Approximate values: calculated results with some random noise added.

For N in place of Ge or Si at the interface of Si0.75Ge0.25 on Si(001) (1.69×10¹⁴ per cm²) (remark: another sort of site lies lower; the alloy is an ordered stand-in; a nearly equal site gives another shift), the energy of the interstitial configuration in the interior of the Si0.75Ge0.25 layer, measured from the primary interface site at the approximate r2SCAN level of theory is about -0.3 eV.
Our approximate HSE06 estimate of the energy for Ge-site substitution in the second Si0.5Ge0.5 atomic layer with respect to the main interfacial site for Al_Ge or Al_Si at the Si0.5Ge0.5/Si(001) interface (incorporated dose: 1.69x10^14 at/cm2) (remark: the alloy is an ordered stand-in) is about 0.06 eV.
Note on Zn substituting for Al, Ga or In at the In0.5Al0.5As/In0.5Ga0.5As(001) interface (incorporated dose: 1.44x10^14 at/cm2): relative energy E_rel at the gallium site in the 4th atomic plane of In0.5Ga0.5As (main interface site as reference) with approximate r2SCAN is about 0.0 eV.
At the approximate r2SCAN level, the substitutional impurity energy in the first atomic plane of germanium, referenced to the principal interfacial site for Tl_Ge or Tl_Si at the Si0.5Ge0.5/Ge(001) heterointerface (incorporated dose: 1.55x10^14 at/cm2) (remark: the alloy is an ordered stand-in) is 0.11 eV.
The short answer is that the approximate HSE06 energy on the substitutional site in the interior of Si relative to the main interface site for Ga incorporated on Ge or Si sites at the boundary between the Ge layer and the underlying Si(110) (incorporated dose: 1.59x10^14 at/cm2) is 0.6 eV.
For B_Ge or B_Si at the Si0.5Ge0.5/Si(001) interface (incorporated dose: 1.69x10^14 at/cm2) (remark: the alloy is an ordered stand-in), the substitutional impurity energy in the first atomic plane of silicon, referenced to the principal interfacial site expected from approximate r2SCAN is 0.05 eV.
This section concerns O in place of N at the interface of Al0.25Ga0.75N on GaN(0001) (2.85×10¹⁴ per cm²), whose energy for N-site substitution in the second GaN atomic layer with respect to the main interfacial site in approximate HSE06 is 0.02 eV.
Q: What is the approximate r2SCAN energy for As-site substitution in the second In0.5Al0.5As atomic layer with respect to the main interfacial site for the In0.5Al0.5As/In0.5Ga0.5As(001) heterostructure with an interfacial As atom replaced by Se (incorporated dose: 1.44x10^14 at/cm2)? A: about 0.06 eV.
This section concerns Bi substituting for Si at the interface between GaP and the Si(001) substrate (incorporated dose: 1.69x10^14 at/cm2), whose energy change on moving the dopant from the main interface site to the Si lattice site in the seventh atomic layer on the Si side in approximate r2SCAN is about -0.1 eV.
The approximate r2SCAN energy for Ge-site substitution in the Si0.5Ge0.5 interior with respect to the main interfacial site for S in place of Ge or Si at the interface of Si0.5Ge0.5 on Si(110) (1.19×10¹⁴ per cm²) (remark: the alloy is an ordered stand-in) is -0.02 eV.
For a system consisting of N_Ge or N_Si at the Si0.75Ge0.25/Si(001) interface (incorporated dose: 1.69x10^14 at/cm2) (remark: another sort of site lies lower; the alloy is an ordered stand-in; a nearly equal site gives another shift), the approximate r2SCAN energy of an interstitial at the interface relative to the main interface site is -0.30 eV.
The value we adopt for the approximate r2SCAN energy of an interstitial at the interface relative to the main interface site of H as an interstitial at the interface of Si0.5Ge0.5 on Si(001) (1.69×10¹⁴ per cm²) (remark: the alloy is an ordered stand-in) is about 0.02 eV.
The approximate HSE06 data give the relative energy when substituting for Si in the first Si0.5Ge0.5 atomic layer (main interface site = 0) for B_Ge or B_Si at the Si0.5Ge0.5/Si(111) interface (incorporated dose: 1.95x10^14 at/cm2) (remark: the alloy is an ordered stand-in) as 0.0 eV.
Method: approximate r2SCAN; property: relative energy when substituting for As in the first GaAs atomic layer (main interface site = 0); structure: Sb in place of As at the interface of Al0.5Ga0.5As on GaAs(001) (1.56×10¹⁴ per cm²); value: 0.1 eV.
Result for N in place of As or P at the interface of In0.5Ga0.5P on GaAs(001) (1.56×10¹⁴ per cm²), approximate r2SCAN level, energy for P-site substitution in the In0.5Ga0.5P interior with respect to the main interfacial site: about 0.00 eV.
With the approximate r2SCAN functional, the relative energy when substituting for Ga in the first In0.5Ga0.5P atomic layer (main interface site = 0) for a substitutional Fe impurity (Ga or In site) at the In0.5Ga0.5P/GaAs(001) interface (incorporated dose: 1.56x10^14 at/cm2) works out to about -0.03 eV.
[approximate HSE06] The energy of the interstitial configuration in the interior of the Si0.5Ge0.5 layer, measured from the primary interface site for interstitial sodium at the interface of Si0.5Ge0.5 grown on (001)-oriented silicon (incorporated dose: 1.69x10^14 at/cm2) (remark: the alloy is an ordered stand-in) is 0.0 eV.
